Estimates, from a fitted model

# ML-estimated band-gap energy [eV]; ML-estimated rigidity [gigapascals]; ML-estimated melting point [kelvin]; ML-estimated Debye temperature [K]
AgCsS (space group P6$_3$/mmc, hexagonal) | 2.25 11 988 148
AlAs$_{0.14}$Sb$_{0.86}$ | 1.59 32 1306 304
LiLaCl$_4$O$_{12}$ | 7.12 13 564 277
ZnRb$_2$Se$_2$ | 3.39 10 1094 170
Dy$_2$Sr$_3$O$_5$ClF | 5.31 45 2116 353
ScGeS$_3$ | 2.11 23 1325 282
Rb$_2$PtF$_{0.06}$Cl$_{3.94}$I$_2$ | 1.68 7.4 695 135
RbPr2NdB2S8 | 2.77 23 1407 259
Bi$_2$Te$_{11}$SBr$_2$ | 0.61 12 713 141
Rb2MoSe4 | 1.77 6.3 890 133
LiSbTe$_3$ | 0.50 11 733 160
Zr0.99SbCoPt0.01 | 0.88 80 1985 392
Cu$_2$Ba$_2$PS$_5$ | 2.72 27 1362 274
HoBa$_2$PO$_6$ | 5.78 75 2170 442
TbIn₃S₁.₈Se₄.₂ | 1.20 23 1233 214
Ag$_3$Tm$_2$CsSe$_5$ | 1.78 22 1340 190
BiBaSF | 0.90 21 1207 198
Hg$_6$MnAs$_2$Cl$_2$O$_{10}$ | 2.49 19 951 194
Zn$_{0.2}$Be$_{1.8}$SiO$_4$ | 7.92 90 1884 867
Hg$_2$C$_2$S$_3$I$_{3.94}$Cl$_{0.06}$ | 2.30 5.8 514 110
TaZn$_{1.95}$Ca$_{0.05}$N$_3$ | 2.59 57 1763 385
Ba2Ge0.25Sn0.75Te2S2 | 1.40 15 1317 171
La2Te0.99Cr0.01O6 | 4.00 47 2141 367
AlRbGe$_3$Se$_8$ | 2.28 13 938 184